Surrogate-model predictions

Within ML-r2SCAN+rVV10, YGe3(010) (Cmcm) on Tb2O2Te(101) (I4/mmm) (remark: this method failed a lab check: work of separation) is found to have an interfacial work of separation of 1.53 J/m2.
Ta(110) on top of SiC(10−10) (4H structure) was studied in ML-r2SCAN+rVV10 (remark: this method failed its lab check), where its interfacial work of separation equals 3.87 J/m2.